# Estimates from a network trained on simulations for materials that may not exist (not calculations)

ML-r2SCAN+rVV10 run on CuMnSe2 [P-4m2] finished: vibrational free energy F_vib at T = 298 K = -37 meV atom⁻¹
ML-r2SCAN+U run on Rb2V(CrO4)2 [P-1] finished: energy of the lowest non-ferromagnetic order relative to the ferromagnetic state = -2 meV per magnetic atom
ML-DFT (r2SCAN) run on In5P3S3 [Pmm2] finished: energy separation to the next conduction band = 1.01 eV
ML-DFT (r2SCAN) run on Au4PdMg3LaBa12 [Pmmm, No. 47] finished: interband contribution to ε_2 at 2 eV = 8.5
ML-r2SCAN+rVV10 run on Pt3Sn(111)/caesium chloride-structured RuSi(110) stack finished: metal–substrate distance = 2.15 Å
ML-r2SCAN+U shifted to the HSE06 gap run on MnCu3Rb2F10 [P-1, No. 2] finished: long-wavelength birefringence = 0.108
ML-r2SCAN+rVV10 run on Pm-3n W(100) on I41/amd Sn(110) finished: contact potential difference (CPD) = 0.49 eV
ML-r2SCAN+rVV10 with HSE06 band edges run on In2BaSe4 [Fddd, No. 70], tin dopant on an indium site, growth conditions giving the lowest defect formation energy (remark: further charges may be stable) finished: defect formation energy of the -1 charge state for E_F at the valence band edge = 2.75 eV
ML-r2SCAN and HSE06 run on OsY3O7 [Cmcm, No. 63] finished: normal-incidence reflectance below the band gap = 0.138
ML-DFT (r2SCAN) run on ordered Cd0.25Zn0.75S [P3m1, No. 156], evaluated at temperature T = 300 K finished: volumetric heat capacity at constant volume = 1.80 MJ/(m³ K)
ML-r2SCAN+rVV10 run on W2Cu3 [I4/mmm, No. 139] finished: net spin moment = 0.000 μB per atom
ML-r2SCAN+rVV10 and r2SCAN run on Mg3Te2S [Cc, No. 9] finished: highest e_31,f under substrate clamping = 0.217 C/m2
ML-DFT (r2SCAN) run on LaRhSi [P63/mmc], neutral La vacancy, La-rich finished: change in net magnetic moment = -0.01 μB
ML-r2SCAN+rVV10 run on TaAg2Te2S [P21/m] finished: bulk modulus = 34 GPa
ML-DFT (r2SCAN) run on Cu3SbS3 [R3c, No. 161] finished: largest energy harvesting figure of merit e_31,f²/ε = 0.56 GPa
ML-r2SCAN+rVV10 run on a-Bi0.73Mg0.27O1.23N0.09 (remark: a learned potential made the glass) finished: mean cationic coordination number ⟨CN⟩ = 4.70